ML-r2SCAN, against HSE06's band edges gives interstitial palladium in LaAuO₂ in R3̄m, No. 166 a depth of the defect's deepest level from the nearer band edge of 1.41 eV.
ML-r2SCAN+rVV10 with HSE06 band edges gives an Im3̄m Fe(110) contact to P6₃/mmc BN(0001) (remark: this method failed a lab check) a hole Schottky barrier of 3.16 eV.
ML-DFT-r2SCAN gives Zr₂SnGa₈ in P4/mmm, No. 123 a tensile modulus of 72 GPa.
ML-r2SCAN+rVV10 gives non-crystalline PBZrON (27.5 at.% P, 6.9 at.% B, 1.8 at.% Zr, 26.2 at.% O and 37.7 at.% N) (remark: a learned potential made the glass) a mean bond distance of 1.688 angstrom.
ML-DFT-r2SCAN predicts that Ra₃TaVMo₂Pd₂ in Pmma, No. 51 has an Im ε_inter at ħω = 3 eV of 13.7.
ML-r2SCAN+rVV10 gives an In(101) coating on LaOBr(001) a film–substrate separation of 3.50 angstrom.
ML-r2SCAN+rVV10 gives P-3m1 PtS2(0001) on I41/amd CaCrO4(100) a shortest distance across the interface of 2.89 angstrom.
ML-DFT-r2SCAN predicts that Hf3Cu2 in I4/mmm has a ρ × λ (worst axis) of 25.4 ×10⁻¹⁶ Ω m².
ML-DFT-r2SCAN gives Ho₃NiIn₃Sn₂ in P6̄2m, No. 189 an elastic modulus c12 of 55 GPa.
ML-r2SCAN shifted to the HSE06 gap + SOC gives BaGe₅O₆ in C2/m, No. 12 a direct-transition absorption onset at α = 1 × 10⁴ cm⁻¹ of 2.58 eV.
ML-DFT-r2SCAN predicts that Ni2Ga3 in Cmmm has a ρ × λ (worst axis) of 16.2 ×10⁻¹⁶ Ω m².
ML-DFT-r2SCAN predicts that RbC4N3 in P-1 has an average acoustic velocity of 1.63 km/s.